Machine-learning estimates, not calculations

baddeleyite (ZrO2), nearest-neighbor pair of the O vacancy and a K_Zr substitution / estimated HSE06 (remark: shallow levels aren't counted) / E(+2/+1) − E_VBM 0.63 eV
wurtzite AlN, nearest-neighbour pair of a single Cr interstitial and Sn at a site normally held by Al / ML-estimated HSE06 / binding energy (Fermi level at mid-gap) -0.48 eV